This document contains no calculations or measurements, only machine-learned estimates of what each named method would give. Some random noise has been added.

Question: For Au(111) in contact with lithium niobate-type LiTaO3(10-10) across an interface containing 12.1 S atoms per square nanometre (remark: not checked against measurements), what is the relaxed separation energy per unit area in ML-predicted r2SCAN? Answer: about 0.08 J/m².
Modelling TiAl(101) in contact with olivine-type BeAl2O4(101) across an interface containing a sheet density of 7.9e14 F atoms per cm² (remark: this method failed a lab check: a work of adhesion's change between two substrates) with ML-predicted r2SCAN+rVV10, one finds that the work of adhesion (energy per area to part the interface into relaxed surfaces, leaving the impurity where the energy is lower) is about 1.1 J/m².
The ML-predicted r2SCAN+rVV10 data give the relaxed work of adhesion for an interface holding Cl at a coverage of 0.88 ML between In(101) and Nb-ended aluminium diboride-type NbB2(0001) (remark: this method has passed no lab check, and failed one on pairs that react) as 0.5 J/m².
Our ML-predicted r2SCAN+rVV10 estimate of the relaxed interfacial work of separation for Au(001) deposited over 5.0 F atoms per square nanometre on rutile-type IrO2(110) (remark: this method has passed no lab check, and failed one on pairs that react) is 1.4 J/m².
Entry for the Tl(0001)/Fe2P-type Pd2Si(0001) interface after the addition of O at 9.0 atoms per nm² (remark: this method has passed no lab check, and failed one on pairs that react): ML-predicted r2SCAN+rVV10 interfacial work of separation (both surfaces relaxed, impurity retained by the one that binds it more strongly) = 1.1 J/m².
